MgSc$_{2}$GeP$_{4}$ (R$\bar{3}$m, No. 166) was studied in ML-r²SCAN+rVV10, where its transverse sound velocity equals 3.77 km s⁻¹.
Zr$_{18}$H$_{18}$CoN$_{4}$O$_{6}$ (Pm, No. 6) was studied in ML-r²SCAN+rVV10, where its transverse sound velocity equals 3.58 km s⁻¹.